Estimates for ideal, clean interfaces

Within ML-predicted r2SCAN+rVV10, Rh(111) on Pd-ended PdCoO2(0001) (delafossite structure) (remark: this method has passed no lab check, and failed one on pairs that react) is found to have an interfacial cleavage energy of 4.67 J m⁻².
Within ML-predicted r2SCAN+rVV10, the monoclinic CuAl(10$\bar{1}$)/orthorhombic TaNi$_3$(001) interface is found to have a work of separation (WoS) of 4.07 J m⁻².
Within ML-predicted r2SCAN+rVV10, Cmmm Nb5B6(010) on P42/mnm IrO2(100) is found to have a work of separation (WoS) of 5.35 J m⁻².
Within ML-predicted r2SCAN+rVV10, P4/mmm TiAl(110) on P6/mmm ZrB2(0001) is found to have a work of separation (WoS) of 5.34 J m⁻².
Within ML-predicted r2SCAN+rVV10, the rhombohedral HgIn(10$\bar{1}$4)/orthorhombic Ag$_2$GeS$_3$(100) interface (remark: this method failed a lab check: work of separation) is found to have a work of separation (WoS) of 0.65 J m⁻².
Within ML-predicted r2SCAN+rVV10, P63/mmc PdTe(0001) on P-3m1 SrMg2Sb2(0001) (remark: this method failed a lab check: work of separation) is found to have a work of separation (WoS) of 1.72 J m⁻².
Within ML-predicted r2SCAN+rVV10, the hexagonal Be(0001)/orthorhombic LaGaO$_3$(100) interface (remark: this method failed a lab check: work of separation) is found to have a work of separation (WoS) of 1.44 J m⁻².
the trigonal Er$_2$O$_2$Se(01$\bar{1}$1)/trigonal Tm$_2$O$_2$S(01$\bar{1}$1) interface was studied in ML-predicted r2SCAN+rVV10, where its work of separation (WoS) equals 1.62 J m⁻².
Within ML-predicted r2SCAN+rVV10, Ta$_2$O$_5$(100) (B-type pentoxide structure) with an Au(111) overlayer (remark: this method failed a lab check: a work of adhesion's change between two substrates) is found to have an interfacial cleavage energy of 0.59 J m⁻².
the hexagonal NbB$_2$(0001)/cubic HfIr$_3$(111) interface was studied in ML-predicted r2SCAN+rVV10, where its work of separation (WoS) equals 5.67 J m⁻².
Within ML-predicted r2SCAN+rVV10, the tetragonal BaHCl(001)/orthorhombic BeO$_2$H$_2$(001) interface is found to have a work of separation (WoS) of 0.6 J m⁻².
the trigonal Ta$_2$C(0001)/hexagonal LiO(0001) interface was studied in ML-predicted r2SCAN+rVV10 (remark: this method failed a lab check: work of separation), where its work of separation (WoS) equals 9.84 J m⁻².
Pm-3m KTaO3(100) on I41/amd TiO2(112) was studied in ML-predicted r2SCAN+rVV10, where its work of separation (WoS) equals 1.22 J m⁻².
Within ML-predicted r2SCAN+rVV10, the cubic TbMg(100)/orthorhombic Ag$_2$SO$_4$(011) interface (remark: this method failed a lab check: work of separation) is found to have a work of separation (WoS) of 3.35 J m⁻².
the trigonal Ti$_3$O(10$\bar{1}$1)/cubic Cu(111) interface was studied in ML-predicted r2SCAN+rVV10, where its work of separation (WoS) equals 3.5 J m⁻².
P6/mmm NbB2(10-11) on Fm-3m KH(100) was studied in ML-predicted r2SCAN+rVV10 (remark: this method failed a lab check: work of separation), where its work of separation (WoS) equals 0.8 J m⁻².
the hexagonal Ti$_3$Se$_4$(10$\bar{1}$0)/InSe(0001) (P$\bar{6}$m2) interface was studied in ML-predicted r2SCAN+rVV10 (remark: this method failed a lab check: work of separation), where its work of separation (WoS) equals 0.63 J m⁻².
P-31c Ti6O(0001) on Fm-3m CdF2(111) was studied in ML-predicted r2SCAN+rVV10 (remark: this method failed a lab check: work of separation), where its work of separation (WoS) equals 3.34 J m⁻².
the cubic Ra(110)/trigonal Ti$_3$O(0001) interface was studied in ML-predicted r2SCAN+rVV10, where its work of separation (WoS) equals 1.63 J m⁻².
the cubic HfN(100)/orthorhombic ScGe$_2$(001) interface was studied in ML-predicted r2SCAN+rVV10, where its work of separation (WoS) equals 2.27 J m⁻².
Within ML-predicted r2SCAN+rVV10, R32 Ni3S2(01-12) on Fd-3m Mg2GeO4(110) (remark: this method failed a lab check: work of separation) is found to have a work of separation (WoS) of 1.74 J m⁻².
the tetragonal Nb$_5$Ge$_3$(101)/hexagonal Pt$_2$Ge(11$\bar{2}$1) interface was studied in ML-predicted r2SCAN+rVV10, where its work of separation (WoS) equals 3.84 J m⁻².
the hexagonal Tm(10$\bar{1}$1)/tetragonal CuMnAs(100) interface was studied in ML-predicted r2SCAN+rVV10, where its work of separation (WoS) equals 2.88 J m⁻².
Within ML-predicted r2SCAN+rVV10, the monoclinic HfTe$_3$(001)/orthorhombic FeSe$_2$(001) interface (remark: this method failed a lab check: work of separation) is found to have a work of separation (WoS) of 0.52 J m⁻².